ML-DFT-r2SCAN gives SiHgGeO5 (space group Pm) an εs of 10.2.
ML-r2SCAN+U and HSE06 predicts that FrTiF4 (space group P4/nmm) has an εs of 8.3.
ML-r2SCAN+rVV10 gives CaPbAlTaO6 (space group R3) an εs of 45.6.
ML-r2SCAN and HSE06 gives Sr2Mn2O4Se (space group Pnma) an εs of 11.5.